These calculated values have been blurred a little, so none is exact

Crystal & Space group & System & Theory & Remark & Result \\
\hline
cubic AlAs (aluminium arsenide) & F-43m & Sb–vacancy pair moving on the As sublattice, zinc-blende, q = -1 & approximate r2SCAN & - & migration barrier for 3D percolation 2.98 eV \\
hexagonal BN (boron nitride) & P6_3/mmc & interstitial P diffusion, hexagonal, q = +1, unpaired electrons: 2 & approximate HSE06 & - & (0 0 1) in-plane migration barrier 0.2 eV \\
TiO2 & I41/amd & Co migration by the interstitial mechanism, anatase, charge +3, unpaired electrons: 2 & approximate HSE06 & - & migration barrier for 3D percolation 0.87 eV \\
hexagonal GaN (gallium mononitride) & P6_3mc & interstitial Ru diffusion, wurtzite, q = +2 & approximate r2SCAN & At the highest saddle the closed shell isn't the lowest electronic state; If the spin changes on the way, to 2 unpaired electrons, the barrier in r2SCAN could be as low as 2.25 eV; If the spin changes on the way, to 2 unpaired electrons, the barrier in HSE06 could be as low as 2.46 eV & (0 0 1) in-plane migration barrier 2.63 eV \\